Estimates, from a fitted model

For each compound: ML-estimated band gap E_g [eV]; ML-estimated formation enthalpy [eV/atom]; ML-estimated thermal conductivity k [W/(m K)]
Li2ZnSiS4 4.0 -1.2 3.76
LiFeSbS3 1.1 -0.70 1.28
Al0.56In0.03Ga0.369B0.041N 4.4 -1.2 11.7
Si0.026Ge0.9177P0.0483Sn0.008 0.72 -0.01 5.4
AgSb(PSe3)2 1.7 -0.19 1.20
Cd0.51Zn0.49Se 2.1 -0.78 3.57
Si0.97Al0.03Se2 1.9 -0.60 3.89
CdSe0.11Te0.89 1.4 -0.53 2.39
cubic YAsPd (F-43m, no. 216) 0.42 -1.3 2.38
Hg2Ge0.8Sn0.2Se4 1.2 -0.30 0.63
BaGd1.9Lu0.1PtO5 2.9 -2.9 1.87
Cs2AgICl2 3.7 -1.6 0.272
tetragonal Zn0.2Mn2.8O4 (I4_1/amd, no. 141) 2.3 -2.0 4.73
Al4SnS7 3.4 -1.2 1.49
C4H5Se1.6O2.4N2Cl 3.1 -0.29 1.61
CdSn0.08Ge0.92As2 0.58 -0.12 3.95
InHg4As1.6Br4.4 2.1 -0.53 0.341
ScNa(PSe3)2 1.8 -0.8 1.62
PrGdSe3 1.5 -2.1 1.10
K3As0.7N0.3 0.8 -0.32 0.96
Fe1.84Cr0.16O3 2.1 -1.8 8.1
SrCuSeBr 2.5 -1.5 0.87
SrYb2Se4 1.8 -2.1 1.39
Cr3CuSiS7 1.4 -0.8 1.82
BaGd2CdSe5 2.0 -1.8 0.82
monoclinic Te0.2W0.8O3 (P2_1/c, no. 14) 2.9 -1.9 5.4
Co2.73In0.27O4 1.4 -1.4 7.6
hexagonal Be0.29Zn0.71O (P6_3mc, no. 186) 4.2 -2.2 15.4
Yb4GaSbS9 1.7 -1.6 0.87
Ag3SBr0.1I0.9 1.0 -0.19 0.231
Si(TeO3)2 4.6 -1.8 3.19
Cs0.99Rb0.01Er2Ag3Te5 1.3 -1.0 0.53